At the ML-r2SCAN meta-GGA level, the (001) surface of Al1 B1 Ba1 O4 [P2_1/c] shows an E_vac − E_VBM of 5.23 eV. According to ML-r2SCAN+U, RbMnF4·2H2O [C2/c] (at 300 K) has a phonon thermal conductivity of the isotopically pure crystal of 0.98 W m⁻¹ K⁻¹.